Estimates, from a fitted model

# ML-estimated heat of formation [eV/atom]; ML-estimated highest phonon frequency [cm⁻¹]
zirconium scandium nitride Zr0.99Sc0.01N0.91 -1.92 507
CdErRbSe3O11 -1.60 907
RbMnCl3 -1.93 264
samarium ruthenium oxide SmRuO4 -2.30 717
K2Fe5F12 -2.63 530
Fm-3m CdO0.97F0.03 -1.35 310
Co5Ru intermetallic 0.02 262
NbAl1.4Cu0.6 intermetallic -0.43 439
Al2FeLi intermetallic -0.24 434
potassium iron fluoride K5Fe3F14 -2.86 554
R3c MgPbO3 -1.82 611
V2Te9 -0.20 260
Gd5MnPb3 intermetallic -0.64 178
Pt0.94Ru0.06 intermetallic 0.06 197
SeBr2 -0.21 274
sodium manganese oxide Na2MnO3 (C2/m) -1.95 613
magnesium carbide Mg2C -0.06 405
IrC0.148N0.592Nb0.14 0.09 974
Er0.0288Tm0.9312Te -1.57 159
Ca2GaN2 -0.90 723
calcium strontium hydride Ca6Sr7H26 -0.62 1187
Ge0.543Sn0.405Cd0.0478Zn0.0042Te -0.26 162
Fe2Se3 -0.35 276
indium chloride InCl3 -1.40 309
ZrCs2Te2SeCl18 -1.20 368
sodium zinc hydride Na2ZnH4 (Pnma) -0.23 1544
InPt2 intermetallic -0.49 205
strontium platinum sulfide SrPtS3 -1.10 374
sodium lanthanum oxide NaLaO2 -2.96 446
cesium selenide Cs2Se -1.32 102
NdCo0.99Ba0.01O2.985 -2.58 672
MgBr2Na4O2 -1.97 491